Estimates, from a fitted model

Table. ML-estimated Debye temperature [K].
Ba1.2Sr2.8Rh3O10, 362
SmGa2Mo6Ir2, 317
Mg$_{3}$CsBr$_{7}$, 158
AlHg$_{2}$AgSe$_{4}$, 165
Ti$_{3}$Sc$_{4}$Si$_{2}$Ge$_{4}$, 470
NdGa4Co, 349
FeBrO, 234
Lu$_{2}$B$_{5}$, 577
NdPS, 341
ZrPtSb [F-43m], 240
Mo$_{2}$YSi$_{2}$C, 447
BS3, 253
BiSmS, 196
cubic V$_{0.87}$Co$_{0.8}$Ni$_{0.2}$Sb [F$\bar{4}$3m, No. 216], 351
Li$_{2}$SiPd$_{3}$, 270
W3Ce2O, 227